# A fitted model's guesses for real and hypothetical materials (not calculations)

formula  space group  functional  remark  result
K2Yb2PdCl8  P-43m  ML-r2SCAN+rVV10  -  bulk modulus 29.2 GPa
ScRe2/N-terminated diamond(001) metal-semiconductor junction  -  ML-r2SCAN with HSE06 band edges  this method failed a lab check  electron barrier 3.41 eV